Machine-learning estimates, not calculations

One Ca atom in place of a host Zn atom immediately neighbouring In on the Zn sublattice in wurtzite ZnO was studied in ML-HSE06, where its energy released by the reaction Ca_Zn(0) + In_Zn(+1) → Ca_Zn–In_Zn(+1) equals 0.01 eV.
The first-neighbour pair formed by substitutional Y on the C site and the Pt-on-C substitution in 3C-SiC (space group F-43m) was studied in ML-estimated HSE06, where its energy lowering upon pairing, Pt_C(+1) + Y_C(0) → Pt_C–Y_C(+1) equals 1.39 eV.
Within ML-HSE06, the N_O-Ta_Y complex in bixbyite Y2O3 is found to have a reaction energy gain for N_O(-1) + Ta_Y(+2) → N_O–Ta_Y(+1) of 1.43 eV.
Within surrogate HSE06, a Cl_O substitution next to Mo at a Ga site in β-Ga2O3 is found to have a pair binding energy for a Fermi level at the conduction band's bottom of 0.02 eV.
Within estimated HSE06, N on B's site next to interstitial Ni in h-BN is found to have a binding energy of the pair in charge state +2 of -0.09 eV.
A complex of the Fe-on-Al substitution and Ba at a site normally held by Al at nearest-neighbour separation in wurtzite AlN (space group P63mc) was studied in ML-predicted HSE06, where its fixed-charge binding energy (q = -1) equals 0.32 eV.
The complex formed by the fluorine interstitial and the vanadium interstitial in theta-alumina was studied in surrogate hybrid DFT (HSE06), where its E$_{b}$ (positive = bound) for (F$_{\mathrm{i}}$–vanadium$_{\mathrm{i}}$)$^{+}$ from F$_{\mathrm{i}}^{-}$ + vanadium$_{\mathrm{i}}^{2+}$ equals 1.53 eV.
The In_Zr-Y_Zr pair in m-ZrO2 was studied in ML-HSE06, where its binding energy for all-neutral constituents equals 1.16 eV.
Within ML-predicted HSE06, a complex of carbon replacing a hafnium atom and phosphorus substituting for hafnium in HfZrO4 (space group Pc) (an ordered alloy) is found to have a charge-conserving binding energy for C_Hf(0) + P_Hf(+1) → C_Hf–P_Hf(+1) of 1.19 eV.
Ba at an In site next to Cd in place of one Zn atom in InGaZnO4 (space group P2/m) (an ordered alloy) was studied in ML-predicted HSE06, where its fixed-charge binding energy for Ba_In(+1) + Cd_Zn(0) → Ba_In–Cd_Zn(+1) equals 0.08 eV.
Within ML-HSE06, a phosphorus atom occupying an aluminum site next to a vacancy on the aluminum site in zinc-blende AlAs is found to have a fixed-charge binding energy for P_Al(+2) + v_Al(-1) → P_Al–v_Al(+1) of 1.18 eV.
Within surrogate HSE06, the La_Si-H_i pair in β-Si3N4 is found to have a binding energy of the 0 complex of 1.61 eV.